Formula & Symmetry & Theory & Result \\
\hline
ScCs2Br5 & I4mm & ML-DFT (r2SCAN) & electronic permittivity by r2SCAN 2.98 \\
InMg2AlO6 & R3 & ML-DFT (r2SCAN) & electronic permittivity 3.66 \\
Au2Sr2O5 & P2_1/c & ML-DFT (r2SCAN) & electronic permittivity 5.10 \\
Sc3RbTe5 & C2/m & ML-hybrid DFT (HSE06) & electronic permittivity 8.1 \\
Li5Cu3As3O13 & I-4 & ML-DFT (r2SCAN) & electronic permittivity 3.47 \\
K2Sc2PaS6 & C2/m & ML-DFT (r2SCAN) & electronic permittivity by r2SCAN 5.24 \\
ZrSrSi2O7 & P2_1/c & ML-DFT (r2SCAN) & electronic permittivity 3.08 \\
CdCa9O10 & I4cm & ML-DFT (r2SCAN) & electronic permittivity 3.66 \\
PbMnZrO5H & P2_12_12_1 & ML-hybrid DFT (HSE06) & electronic permittivity 4.66 \\
C14H10CuO4 & P21/c & ML-hybrid DFT (HSE06) & electronic permittivity 3.07 \\
OsSbS & P-1 & ML-hybrid DFT (HSE06) & electronic permittivity 14.7 \\
CuCs2H3 & P6_3/mmc & ML-DFT (r2SCAN) & electronic permittivity by r2SCAN 3.47 \\